{"formula": "TiSi on 3C-SiC(001)", "xc": "ML-DFT-r2SCAN", "interface energy [J/m2]": 2.37}